# Predictions of a model fitted to DFT for known or invented materials (not calculations)

Formula; Symmetry; System; Functional; Result
Cr (110)/SnO2 (100) interface; -; -; ML-r2SCAN+rVV10; interfacial separation 1.2 Å
Sc2Zr3Rh2 intermetallic; #12; -; ML-r²SCAN; Ranganathan–Ostoja-Starzewski anisotropy index 0.4
Mg4Pd2ZrAl; P-6m2; -; ML-r²SCAN; ε′(633 nm) -3
chromium phosphide CrP; #12; neutral missing Cr atom, Cr-rich regime; ML-r²SCAN; change in total magnetic moment 3.0 μ_B
Hg0.5Mg0.5S0.5Te0.5/In0.1875Al0.8125As on GaP(001); -; -; ML-HSE06+SOC; predicted band gap of Hg0.5Mg0.5S0.5Te0.5 0.8 eV
Y4ZnPd3 intermetallic; #123; -; ML-r²SCAN; single-crystal elastic constant C11 133 GPa
Na2GeRh2Se3S3; #15; -; ML-r²SCAN; constant-volume specific heat (Cv, 298 K) 0.39 J g⁻¹ K⁻¹
Sc3Zr3MnBi2 intermetallic; #189; -; ML-r²SCAN; crystal density 7.0 g/cm³